Ge$_{3}$ZrO$_{8}$ (space group P$\bar{1}$), germanium-site niobium by ML-HSE06 (remark: further charges may be stable) => (+/0) defect level above the top of the valence band 3.72 eV
amorphous Ag$_{20}$W$_{17}$Ge$_{28}$Sb$_{35}$ (at.%) by ML-r2SCAN+rVV10 (remark: a learned potential made the glass) => Young's modulus 58 GPa
Cs$_{5}$Sc$_{2}$Bi$_{3}$P$_{10}$Se$_{35}$ (space group C2) by ML-r2SCAN+rVV10 => hole mass 3.9 m_0
Cs$_{2}$NaBrF$_{6}$ (space group I4/mmm) by ML-HSE06 => estimated energy gap 4.59 eV
Si/In$_{0.4375}$Al$_{0.4375}$Ga$_{0.125}$As$_{0.3125}$P$_{0.6875}$ heterojunction grown on GaAs$_{0.25}$Sb$_{0.75}$(001) by ML-HSE06 + spin-orbit coupling (remark: this method failed a lab check) => conduction band offset of In$_{0.4375}$Al$_{0.4375}$Ga$_{0.125}$As$_{0.3125}$P$_{0.6875}$ with respect to Si 0.83 eV
BaZrSi$_{2}$O$_{7}$ (space group P2$_{1}$/c) by ML-r²SCAN => enthalpy of formation -3.37 eV atom⁻¹
amorphous Mg86Si14 oxide by ML-r²SCAN (remark: a learned potential made the glass) => static relative permittivity 9.3
(0001) Sc$_{4}$AuC$_{3}$ surface (space group P6$_{3}$/mmc) by ML-r2SCAN+rVV10 => surface energy γ 1.35 J/m2